Note: every value here is a machine-learned estimate of the named method's result; none was calculated or measured. Some random noise has been added.

For an extra Pt atom between lattice sites paired with the B-on-Zr substitution at nearest-neighbour distance in monoclinic ZrO2, the binding energy (separated minus paired, all defects neutral) expected from ML-HSE06 is 5.1 eV.
Using ML-HSE06, we find that the neutral-pair binding energy for a single Zr interstitial directly beside an interstitial Co atom in bixbyite In2O3 is 0.08 eV.
Result for the nearest-neighbour pair of O at an interstitial site and the O vacancy in monoclinic ZrO2, ML-HSE06 level, neutral complex binding energy: 7.4 eV.
The value we adopt for the ML-HSE06 complex binding energy (sum of the two neutral formation energies minus that of the neutral pair) of the first-neighbour pair formed by one Ni atom in place of a host Al atom and a single Pt interstitial in rhombohedral LaAlO3 is 1.2 eV.
ML-HSE06 puts the pair binding energy (neutral charge states, negative if unbound) for a complex of N at a site normally held by O and Ni at a site normally held by Zr at nearest-neighbour separation in ZrO2 (P21/c) at about 1.1 eV.
